Approximate values from a learned model for possibly hypothetical materials (not simulated directly):

formula	theory	remark	result
amorphous 63.9MgO–27.9Ta2O5–8.2Ga2O3 (mol%)	ML-DFT-HSE06	a learned potential made the glass	estimated gap with tail states 4.92 eV
amorphous As29Si6Te65	ML-r2SCAN+D3	a learned potential made the glass	estimated gap without tail states 1.02 eV